Surrogate-model predictions

According to ML-estimated r2SCAN+rVV10, MoB₂(101̄4) (R3̄m)/Al(111) (Fm3̄m) has an ideal work of separation of 2.58 J m⁻². At the ML-estimated r2SCAN+rVV10 level, K₂PdCl₆(111) (Fm3̄m)/SrY₂O₄(100) (Pnma) shows an ideal work of separation of 0.65 J m⁻².